Estimated by a model fitted to DFT

bulk 2H-MoS2, interstitial Cu atom, q = +2 | ML-predicted r2SCAN | migration barrier 0.62 eV
TiO2, +2 state of Sn interstitial, anatase | ML-r2SCAN | migration barrier 1.21 eV
Al2O3 [R-3c], interstitial Co diffusion, corundum, charge +2 | ML-predicted r2SCAN | energy barrier for diffusion (excluding formation) 3.21 eV
zinc-blende AlAs, interstitial Lu atom, q = +3 | ML-predicted r2SCAN | migration barrier 1.79 eV
CaF2 [Fm-3m], Ge in interstitial configuration, q = +2, fluorite-type | ML-estimated r2SCAN | kinetic barrier to long-range diffusion 1.74 eV